Surrogate-model predictions

Compound  Functional  Remark  W_sep [J/m^2]
Ru4Si3 (001) [Pnma]/SeO2 (100) [P42/mbc] junction  estimated r2SCAN+rVV10  this method failed a lab check: work of separation  1.31
HfO2 (100) [P42/nmc]/Cs2SnCl6 (110) [Fm-3m] junction  estimated r2SCAN+rVV10  -  0.39